{"compound": "lithium strontium vanadium fluoride (LiSrVF6)", "space_group": "#149", "method": "ML-hybrid DFT (HSE06)", "refractive index": 1.44}
{"compound": "intermetallic Sr2Pd2Li", "space_group": "#71", "method": "ML-DFT (r2SCAN)", "reflectance (650 nm) [%]": 50}
{"compound": "Cr2GeIn4Sb", "space_group": "#187", "method": "ML-DFT (r2SCAN)", "absorption of a small sphere in water (700 to 1350 nm) [μm²/μm³]": 3.5}
{"compound": "AsP3Sc8Te4", "space_group": "#166", "method": "ML-r2SCAN+rVV10", "states at Fermi level with spin-orbit coupling [per eV per atom]": 0.45}
{"compound": "strontium indium oxide (Sr5InO6)", "space_group": "#12", "method": "ML-r2SCAN+U", "longitudinal sound speed [km/s]": 5.5}
{"compound": "niobium nickel phosphide (NbNiP)", "space_group": "#194", "method": "ML-DFT (r2SCAN)", "magnetisation [T]": 0.04}
{"compound": "copper beryllium phosphide (Cu13Be3P2)", "space_group": "#187", "method": "ML-DFT (r2SCAN)", "magnetic moment [μB/atom]": 0.00}
{"compound": "magnesium cadmium zinc sulfide (MgCdZn2S4)", "space_group": "#121", "system": "at a temperature of 300 K", "method": "ML-DFT (r2SCAN)", "heat capacity weighted anharmonic linewidth percent of frequency": 1.2}
{"compound": "H6N2O7P2Si6", "space_group": "#2", "method": "ML-r2SCAN+rVV10", "density [g/cm³]": 1.9}
{"compound": "EuO6ScTe", "space_group": "#143", "method": "ML-r2SCAN+U", "hole density of states mass [m_e]": 6}
{"compound": "intermetallic MoPt3Zn2", "space_group": "#123", "method": "ML-DFT (r2SCAN)", "volume [Å³/atom]": 14}
{"compound": "aluminum fluoride (10−10) (rhombohedral trifluoride type) with a zinc(0001) overlayer", "method": "ML-r2SCAN+rVV10", "remark": "this method failed a lab check", "contact angle [degrees]": 134}
{"compound": "Hf3N20Ru3Ti3Zr12", "space_group": "#99", "method": "ML-DFT (r2SCAN)", "density [g/cm³]": 8.1}
{"compound": "strontium calcium magnesium selenide (Sr3Ca9Mg4Se16)", "space_group": "#6", "system": "(010)-oriented surface", "method": "ML-r2SCAN+rVV10", "predicted gap at face [eV]": 2.1}
{"compound": "Si19.4Al11.9Mg6O62.7 glass", "method": "ML-r2SCAN with HSE06's shift", "remark": "a learned potential made the glass; this method failed a lab check", "refractive index at 633 nm": 1.56}
{"compound": "intermetallic Ga5Rh4Cu", "space_group": "#123", "method": "ML-DFT (r2SCAN)", "colour CIELAB (L*)": 77}